Values estimated by a neural network for materials that may not exist (not calculations)

YScZn10 (#47) / ML-r²SCAN / mass density: 6.74 g/cc
Ca3Ni7Ga4 (#123) / ML-r²SCAN / mass density: 6.14 g/cc
Sr4Ta6O19 (#197) / ML-r²SCAN+rVV10 / mass density: 6.92 g/cc
Hf3Pa3Au2S2 (#38) / ML-r²SCAN / mass density: 13.5 g/cc
MgCoTe2 (#216) / ML-r²SCAN+rVV10 / mass density: 4.92 g/cc
CsBiTi2Te6 (#107) / ML-r²SCAN / mass density: 5.51 g/cc
SnZnTe2 (P63mc) / ML-r²SCAN+rVV10 / mass density: 5.80 g/cc
Cu2AlO2(BO3) ludwigite / ML-r²SCAN+U / mass density: 4.67 g/cc